# Estimates from a network trained on simulations for real and hypothetical materials (not first-principles results)

ML-r2SCAN+rVV10 run on Sr2AlB (Cmcm, no. 63) finished: B_0 = 30.7 GPa